{"formula": "BeSrSi₂S₆ (110) surface", "sg": "#140", "case": "from the bulk band edges", "xc": "ML-DFT-HSE06", "ionisation energy [eV]": 6.14}
{"formula": "CaSi₂S₅ (102) surface", "sg": "#122", "case": "from the bulk band edges", "xc": "ML-DFT-HSE06", "ionisation energy [eV]": 7.17}
{"formula": "Cd₂SrO₆ (0001) surface", "sg": "#193", "case": "from the bulk band edges", "xc": "ML-DFT-r2SCAN", "ionisation energy [eV]": 4.00}
{"formula": "BC₂N (010) surface", "sg": "#25", "case": "from the bulk band edges", "xc": "ML-DFT-r2SCAN", "ionisation energy [eV]": 5.66}
{"formula": "CuLa₂RbS₄ (001) surface", "sg": "#63", "case": "from the bulk band edges", "xc": "ML-r2SCAN+rVV10", "ionisation energy [eV]": 4.65}
{"formula": "ordered Ga₂Se₁.₈S₁.₂ (311̄) surface", "sg": "#15", "case": "from the bulk band edges", "xc": "ML-r2SCAN+rVV10", "ionisation energy [eV]": 6.10}
{"formula": "ZnSnAs2", "sg": "I-42d", "case": "(110) surface, from the bulk band edges", "xc": "ML-DFT-HSE06", "ionisation energy [eV]": 5.22}
{"formula": "TaAsO₄ (110) surface", "sg": "#227", "case": "from the bulk band edges", "xc": "ML-r2SCAN+U", "ionisation energy [eV]": 7.28}
{"formula": "BaCaSiO4", "sg": "P3m1", "case": "(11-20) surface, from the bulk band edges", "xc": "ML-DFT-HSE06", "ionisation energy [eV]": 6.58}
{"formula": "MoGaO₄ (001) surface", "sg": "#88", "case": "from the bulk band edges", "xc": "ML-DFT-HSE06", "ionisation energy [eV]": 6.79}
{"formula": "CaBeNa₂As₂ (010) surface", "sg": "#64", "case": "from the bulk band edges", "xc": "ML-DFT-HSE06", "ionisation energy [eV]": 2.80}
{"formula": "Sr3AcSb2N", "sg": "Immm", "case": "(011) surface, from the bulk band edges", "xc": "ML-r2SCAN+rVV10", "ionisation energy [eV]": 2.49}
{"formula": "ScCdYSe₄ (110) surface", "sg": "#87", "case": "from the bulk band edges", "xc": "ML-DFT-HSE06", "ionisation energy [eV]": 6.07}
{"formula": "phosphorus pentoxide (210) surface", "sg": "#92", "case": "from the bulk band edges", "xc": "ML-DFT-HSE06", "ionisation energy [eV]": 10.84}
{"formula": "C₅H₃ClCuNS (100) surface", "sg": "#14", "case": "from the bulk band edges", "xc": "ML-r2SCAN+rVV10", "ionisation energy [eV]": 4.09}
{"formula": "CrH16Se8Sc2Br2", "sg": "P-1", "case": "(001) surface, from the bulk band edges", "xc": "ML-DFT-HSE06", "ionisation energy [eV]": 5.29}